Crystal; Symmetry; Case; Functional; Remark; Result
monoclinic LiNiCr(PO4)2; Cm; -; ML-r2SCAN+U; -; predicted band gap 2.94 eV
orthorhombic TaZnSi; Cmcm; (131) slab; ML-r2SCAN; -; surface energy 1.60 J/m²
Zn0.625Hg0.375S/GaAs heterojunction, pseudomorphic on GaP(110); -; -; ML-HSE06 + SOC; this method failed a lab check; electron barrier from the first layer into the second 0.54 eV
a-Ge0.06Si0.16Te0.27Se0.51; -; -; ML-r2SCAN+rVV10; a learned potential made the glass; density 4.23 g/cm³